Estimated by a model fitted to DFT

| Crystal | Theory | Remark | Work of separation [J/m²] |
|---|---|---|---|
| Rh (111)/rock salt-type NbC (001) interface | ML-predicted r2SCAN+rVV10 | this method has passed no lab check, and failed one on pairs that react | 3.6 |
| W (110)/WSi-terminated W5Si3-type W₅Si₃ (110) interface | ML-predicted r2SCAN+rVV10 | this method has passed no lab check, and failed one on pairs that react | 5.1 |
| antifluorite K₂S (111) covered by cubic YB₁₂ (111) | ML-predicted r2SCAN+rVV10 | this method failed a lab check: work of separation | 0.5 |
| I222 Ag2BaSnS4(001) on R-3m BaNiF6(10-10) | ML-predicted r2SCAN+rVV10 | - | 0.8 |